| Formula | Symmetry | System | Functional | Electron affinity (EA) [eV] |
|---|---|---|---|---|
| KLaSiO4 | Pnma | (010) surface, from the bulk band edges | ML-r²SCAN | 0.03 |